Estimated by a model fitted to DFT

surrogate r2SCAN+rVV10 predicts that Nb₄O₅(100) grown on cubic cadmium sulfide (110) (remark: this method failed a lab check: work of separation) has a separation work of 1.9 J/m2.

surrogate r2SCAN+rVV10 predicts that dihafnium silicide (001) grown on niobium monoxide (100) has a separation work of 4.4 J/m2.

surrogate r2SCAN+rVV10 predicts that ditungsten carbide (101) grown on Ba₂ZrO₄(110) (remark: this method failed a lab check: work of separation) has a separation work of 2.2 J/m2.

surrogate r2SCAN+rVV10 gives I4/mcm Hf2Ge(112) on I4/mmm Y2BiO2(001) a separation work of 2.4 J/m2.

surrogate r2SCAN+rVV10 gives ytterbium(100) grown on iron(110) a separation work of 2.5 J/m2.

surrogate r2SCAN+rVV10 predicts that Gd₂BiO₂(101) grown on diiridium phosphide (111) has a separation work of 2 J/m2.

surrogate r2SCAN+rVV10 gives chromium(111) grown on tungsten disulfide (0001) (remark: this method failed a lab check: work of separation) a separation work of 1.1 J/m2.

surrogate r2SCAN+rVV10 gives C2/m TiO(20-1) on P63/mmc WSe2(0001) (remark: this method failed a lab check: work of separation) a separation work of 0.8 J/m2.

surrogate r2SCAN+rVV10 gives Gd₂BiO₂(001) grown on ilmenite-type calcium stannate (10-14) (remark: this method failed a lab check: work of separation) a separation work of 2.8 J/m2.

surrogate r2SCAN+rVV10 predicts that YGa₂(10-11) grown on tantalum dioxide (100) has a separation work of 1.3 J/m2.

surrogate r2SCAN+rVV10 predicts that Fd-3m LaRu2(111) on P63/mmc NbSe2(0001) has a separation work of 2.1 J/m2.

surrogate r2SCAN+rVV10 predicts that dizirconium silicide (101) grown on VNi₃(101) has a separation work of 4.6 J/m2.